BaCa₂TiO₅ (Pnma, orthorhombic) | ML-r2SCAN, quasi-harmonic to first order | average linear CTE at 300 K (r2SCAN) 12.6 10⁻⁶/K